Learned estimates of DFT results (not calculations).

- RaIn4S7 (space group Pc): ML-r2SCAN with spin–orbit coupling conduction spin splitting 0 meV
- GaCr3VSe8 (space group R3m): ML-r2SCAN+rVV10 elastic constant (C12) 39 GPa
- LaMg2AuSn (space group I4mm): ML-DFT (r2SCAN) interband ε2 (1.5 eV) 27
- lithium sulphide (space group P1): ML-DFT (r2SCAN) Young's modulus 63 GPa
- Sc2SrO4 (space group Fd-3m), N on O's site: ML-r2SCAN+rVV10, against HSE06's band edges defect's deepest level, from the nearer band edge 2.1 eV
- C10H18CdO9 (space group C2/c): ML-r2SCAN+rVV10 shifted to the HSE06 gap birefringence at 589 nm 0.17
- VPdRhPt (space group I-4m2): ML-DFT (r2SCAN) interband ε2 (2 eV) 42
- C9H8O4 (space group P-1): ML-DFT (r2SCAN) vibrational free energy (200 K) 197 meV/atom
- LuTa9Mn6MoPt3 (space group P-6): ML-DFT (r2SCAN) reflectance (550 nm) 57 %
- CGeO4 (space group Cmmm), F on O's site: ML-r2SCAN with HSE06 band edges (remark: further charges may be stable) transition level below conduction band (+1/0) 1.0 eV
- BiCr2PO8 (space group Cmmm): ML-r2SCAN+U longitudinal sound speed 7.6 km/s
- Sb3CuGeSe7 (space group P63): ML-r2SCAN+rVV10 and r2SCAN electron polaron binding 13 meV
- Y5Au4Sn (space group P4/mmm): ML-DFT (r2SCAN) hydrostatic bulk modulus 85 GPa
- Ca3MgPd12 (space group P4/mmm): ML-DFT (r2SCAN) unscreened plasma energy of free electrons 4.2 eV
- Al3Mo3RhO15 (space group R-3): ML-DFT (r2SCAN) hole mass (in the ab plane) 12 m_e
- ordered CuGe0.5Si0.5 (space group P2_1/m): ML-DFT (r2SCAN) resistivity times mean free path 12 ×10⁻¹⁶ Ω m²